Estimates for ideal, clean interfaces

Calculations on a DyH₂(110) [Fm3̄m]/LaRh₂(100) [Fd3̄m] stack with surrogate r2SCAN+rVV10 yield a W_sep of 2.4 J m-2.

Calculations on a NbIr₃(111) [Pm3̄m]/ScPd₃(110) [Pm3̄m] stack with surrogate r2SCAN+rVV10 yield a W_sep of 3.9 J m-2.